Machine-learning estimates, not calculations

| Formula | Space group | Case | Theory | Remark | (0/1−) charge transition level above the VBM [eV] |
|---|---|---|---|---|---|
| monoclinic HfO2 | P2_1/c, No. 14 | C_O–Na_Hf center | estimated HSE06 | shallow levels aren't counted | 3.71 |